P-3m1 SrZn2As2 (10-11)/F-43m CdS (110) was studied in ML-r2SCAN+rVV10, where its interface dipole equals -1.02 eV.